Values estimated by a neural network for possibly hypothetical materials:

tetragonal Mg₈Sn (301) [I4/mmm, tetragonal]
functional: ML-r2SCAN
surface energy: 0.6 J/m2

triclinic GdLiHg₁₀Se₄S₈ (011) [P1, triclinic]
functional: ML-r2SCAN+rVV10
surface energy: 0.4 J/m2

hexagonal P₂Te₃ (0001) [P6₃, hexagonal]
functional: ML-r2SCAN+D4
surface energy: 0.1 J/m2

orthorhombic Sr₃N₄ (112) [Cmcm, orthorhombic]
functional: ML-r2SCAN
surface energy: 0.6 J/m2